Within ML-r2SCAN, a single Ta ↔ Hf site swap in tetragonal PbCu3TaHf3 [I4/mmm, no. 139] (charge: 0) is found to have a ΔE for site exchange of a nearby atom pair of 0.02 eV.
A single In ↔ N site swap in tetragonal In2Ca4N [I4_1/amd, no. 141] (charge: 0) was studied in ML-r2SCAN, where its ΔE for site exchange of a nearby atom pair equals 4.45 eV.
A single Ba ↔ Hf site swap in triclinic RuHf7BaO16 [P1, no. 1] (charge: 0) was studied in ML-r2SCAN, where its ΔE for site exchange of a nearby atom pair equals 3.35 eV.
Within ML-r2SCAN, Cd and Ge on each other's sites in CdGeO3 [R-3] (charge: 0) is found to have a ΔE for site exchange of a nearby atom pair of 3.25 eV.
A single Cu ↔ Bi site swap in cubic BiCu4Ca [F-43m, no. 216] (charge: 0) was studied in ML-r2SCAN, where its ΔE for site exchange of a nearby atom pair equals 0.87 eV.
Within ML-r2SCAN, La and C on each other's sites in LaRhC2 [Amm2] (charge: 0) is found to have a ΔE for site exchange of a nearby atom pair of 7.49 eV.
Within ML-r2SCAN, a single Cd ↔ Te site swap in monoclinic Be2CdTe3 [Cc, no. 9] (charge: 0) is found to have a ΔE for site exchange of a nearby atom pair of 4.80 eV.
A single Ca ↔ Pd site swap in rhombohedral Pd10Bi2Ni5Ca3 [R-3, no. 148] (charge: 0) was studied in ML-r2SCAN, where its ΔE for site exchange of a nearby atom pair equals 1.35 eV.
Within ML-r2SCAN, a single Fe ↔ W site swap in orthorhombic Fe2WB4 [Immm, no. 71] (charge: 0) is found to have a ΔE for site exchange of a nearby atom pair of 1.26 eV.
Within ML-r2SCAN, a single Ra ↔ Ca site swap in monoclinic Pb2CaRa3O9 [C2/c, no. 15] (charge: 0) is found to have a ΔE for site exchange of a nearby atom pair of 2.55 eV.
V and Tl on each other's sites in Tl6TaVS8 [P-43m] (charge: 0) was studied in ML-r2SCAN+rVV10, where its ΔE for site exchange of a nearby atom pair equals 2.90 eV.
A single Bi ↔ Sc site swap in orthorhombic bismuth scandate [Pna2_1, no. 33] (charge: 0) was studied in ML-r2SCAN, where its ΔE for site exchange of a nearby atom pair equals 1.62 eV.
Ba and Te on each other's sites in BaPb3Te4 [R-3m] (charge: 0) was studied in ML-r2SCAN, where its ΔE for site exchange of a nearby atom pair equals 4.05 eV.
A single Li ↔ Y site swap in orthorhombic Li2YN2 [Pmmm, no. 47] (charge: 0) was studied in ML-r2SCAN, where its ΔE for site exchange of a nearby atom pair equals 1.89 eV.
Within ML-r2SCAN, a single Nb ↔ Ir site swap in cubic Ir3Nb [Pm-3m, no. 221] (charge: 0) is found to have a ΔE for site exchange of a nearby atom pair of 3.21 eV.
A single Au ↔ Rh site swap in cubic Au3Rh [Pm-3m, no. 221] (charge: 0) was studied in ML-r2SCAN, where its ΔE for site exchange of a nearby atom pair equals 0.07 eV.
Within ML-r2SCAN, Zn and Ga on each other's sites in ZnGaPS [Pmm2] (charge: 0) is found to have a ΔE for site exchange of a nearby atom pair of 0.48 eV.
Within ML-r2SCAN, a single Sb ↔ K site swap in monoclinic Cu2KSb [C2/m, no. 12] (charge: 0) is found to have a ΔE for site exchange of a nearby atom pair of 2.21 eV.
Within ML-r2SCAN, a single Rh ↔ Mo site swap in orthorhombic Rh3Mo [Fmmm, no. 69] (charge: 0) is found to have a ΔE for site exchange of a nearby atom pair of 0.90 eV.
Within ML-r2SCAN, a single O ↔ S site swap in tetragonal TiLi2Sb4S2O7 [P4_122, no. 91] (charge: 0) is found to have a ΔE for site exchange of a nearby atom pair of 0.98 eV.
A single Mn ↔ Co site swap in monoclinic Bi3CoVMn2O10 [P2/m, no. 10] (charge: 0) was studied in ML-r2SCAN+U, where its ΔE for site exchange of a nearby atom pair equals 0.16 eV.
Within ML-r2SCAN, a single Zn ↔ Ga site swap in tetragonal Ga4MnZnS8 [P-4, no. 81] (charge: 0) is found to have a ΔE for site exchange of a nearby atom pair of 0.59 eV.
Within ML-r2SCAN+rVV10, a single Bi ↔ Sb site swap in rhombohedral BiTiSbSe8 [R3m, no. 160] (charge: 0) is found to have a ΔE for site exchange of a nearby atom pair of -0.18 eV.
Within ML-r2SCAN, a single Bi ↔ Ge site swap in monoclinic Bi2Ge4O11 [C2/m, no. 12] (charge: 0) is found to have a ΔE for site exchange of a nearby atom pair of 2.63 eV.